1. CaGeSe2 (Pm): ML-HSE06 estimated band gap 1.12 eV
2. rhodium metal, dilute-limit Sn incorporation: ML-r2SCAN heat of solution from its element -0.70 eV
3. amorphous Si0.79Zr0.21O0.96N0.69: ML-r2SCAN+rVV10 (remark: a learned potential made the glass) Young's modulus 134 GPa
4. SrNbO3(100) [Pnma]/BaCu2O2(100) [I41/amd] Schottky contact: ML-r2SCAN+rVV10 with HSE06 band edges (remark: this method failed a lab check) electron barrier 0.16 eV
5. Bi4LuS7 (Cm, #8), (001) surface plane: an ML model of the study of adsorption in HSE06 (starting from r2SCAN's structures) adsorption energy of H2O by HSE06 -0.52 eV
6. ordered Hg0.25Cd0.5Zn0.25Te (Pnna, #52): ML-r2SCAN electronic permittivity by r2SCAN 8.5
7. Li(100) [Im-3m]/TaO2(100) [P42/mnm] interface: ML-r2SCAN+rVV10 (remark: this method failed a lab check) work of separation 1.62 J/m²
8. EuAgTiO4 (Pbcm), (100) surface: ML-RPBE adsorption energy of Cl by RPBE 0.18 eV
9. β-AlGaO3/β-Ga1.5In0.5O3 interface, pseudomorphic on β-Ga2O3(010): an ML model of a dielectric-dependent hybrid with spin–orbit coupling (remark: this method failed a lab check) hole barrier from the first layer into the second -0.05 eV
10. Ba6CdCu2Hg3As3P11 (P-1), La on Hg's site: ML-HSE06 (remark: further charges may be stable) transition level above valence band (+1/0) 1.05 eV
11. Al2MgGeO6 (P21/c): ML-HSE06 estimated band gap 5.72 eV
12. ErPdMg4 (Cmcm): ML-r2SCAN phonon-limited resistivity at 300 K 20.0 μΩ cm